ML-r²SCAN shifted to the HSE06 gap gives SrCuCr2O8 in P-1, No. 2 a birefringence at long wavelengths of 0.13.

ML-r²SCAN predicts that Sr2RuAg in P2_1/m, No. 11 has an absorption of a small sphere in water (700 to 1350 nm) of 6.5 μm²/μm³.

ML-r²SCAN+U+rVV10 gives C6H8FeNaN3O10 in P2/c a distance to the next valence band of its spin of 0.03 eV.

ML-r²SCAN+rVV10 gives a film of NbRh3(111) on GeSb2Te4(0001) a shortest distance across of 2.6 Å.

ML-r²SCAN gives Ru6InP4 in P-6m2, No. 187 a mean interband ε2 from 800 to 2500 nm of 36.

ML-r²SCAN gives Zr2NbC3 in Pnma, No. 62 an elastic constant (C33) of 507 GPa.

ML-HSE06 predicts that K3PbF5 in P4/mbm, No. 127 has a refractive index of 1.50.

ML-r²SCAN+rVV10 predicts that Y4SbAs2N in P2/m has a mean sound speed of 3.4 km/s.

ML-r²SCAN predicts that Lu2ZnNi6Ag3Pd12 in P4 has a resistivity times mean free path along best axis of 14 ×10⁻¹⁶ Ω m².

ML-HSE06 with spin–orbit coupling gives the InGaP (50% In)/In0.0625Al0.625Ga0.3125As heterojunction, (001) orientation, at the in-plane lattice constant of In0.625Al0.375As an estimated second layer's gap of 1.4 eV.

ML-r²SCAN gives Ba2In3CuSn4 in P-4m2, No. 115 a resistivity times mean free path along best axis of 16 ×10⁻¹⁶ Ω m².

ML-r²SCAN gives La2Mg3Co2 in C2/m, No. 12 a largest spin moment within a sphere of 1.5 μB.

ML-r²SCAN predicts that MgYPdAg in Amm2 has a reflectance (550 nm) of 59 %.

ML-r²SCAN predicts that La3Y8Zr2Zn22Pt6 in P4_2/mnm, No. 136 has a resistivity times mean free path of 27 ×10⁻¹⁶ Ω m².

ML-r²SCAN predicts that Sr7Sn(GaO3)6 in R-3, No. 148 (temp. 300 K) has an isochoric heat capacity of 2.3 MJ/(m³ K).

ML-r²SCAN gives Sc3FeSn5Ge2Pd4 in C2/m, No. 12 a bulk over shear modulus of 2.7.